SrIn4S7 [C2/c, No. 15], neutral S vacancy defect, S-rich chemical potentials
functional: ML-r2SCAN
change in total magnetization: 0.00 μB

BaNdScO4 [I4mm, No. 107]
functional: ML-r2SCAN shifted to the HSE06 gap
refractive-index anisotropy at 589 nm: 0.047